Values estimated by a neural network for real and hypothetical materials (not first-principles results):

- a-As18Ga8S74: ML-r²SCAN+rVV10 (remark: a learned potential made the glass) formation energy -0.10 eV per atom
- amorphous 73SiO2–21MgO–6TiO2 (mol%): ML-r²SCAN+rVV10 (remark: a learned potential made the glass) formation energy -2.97 eV per atom
- amorphous 33.3Ta2O5–26.7ZrO2–24HfO2–16TiO2 (mol%): ML-r²SCAN+rVV10 (remark: a learned potential made the glass) formation energy -3.29 eV per atom
- amorphous 60.1ZnO–23.1Al2O3–16.8In2O3 (mol%): ML-r²SCAN+rVV10 (remark: a learned potential made the glass) formation energy -2.19 eV per atom